Estimated by a model fitted to DFT

{"compound": "4H-SiC", "space_group": "P63mc", "system": "Mg on C's site next to N on C's site", "method": "ML-predicted HSE06", "remark": "shallow levels aren't counted", "+2/+1 level, VBM-referenced [eV]": 0.52}
{"compound": "wurtzite AlN", "system": "As in place of one N atom paired with Li in place of one Al atom", "method": "ML-HSE06", "remark": "shallow levels aren't counted", "location of ε(+1/0) above the valence band edge [eV]": 1.93}
{"compound": "HfO2", "space_group": "Pca21", "system": "single Y atom replacing Hf with S occupying one O site as its nearest neighbour", "method": "estimated HSE06", "remark": "shallow levels aren't counted", "(-1/-2) level measured from the valence band maximum [eV]": 5.89}
{"compound": "zinc-blende GaAs", "system": "Si at a site normally held by As next to the Br_As substitutional defect", "method": "ML-predicted HSE06", "remark": "shallow levels aren't counted", "thermodynamic charge transition level (+1/-1) from the valence band [eV]": 1.26}